| Compound | Theory | Remark | n-type Schottky barrier height [eV] |
|---|---|---|---|
| Pm-3m NbRh3(100) on Pm-3m BaSnO3(110), fit 2 | ML-r2SCAN+rVV10 with HSE06 band edges | this method failed a lab check | -0.54 |
| AlB2-type YSi2(10-11) contact on tetragonal SnO2(100), lattice match 2 | ML-r2SCAN+rVV10 with HSE06 band edges | this method failed a lab check | -0.49 |
| C2/c Cu6Sn5(110) on I4/mmm Ba2ZnN2(001) | ML-r2SCAN+rVV10 with HSE06 band edges | this method failed a lab check | 0.43 |
| P63/mmc Ru(0001) on F-43m ZnS(110) | ML-r2SCAN+rVV10 with HSE06 band edges | this method failed a lab check | 0.91 |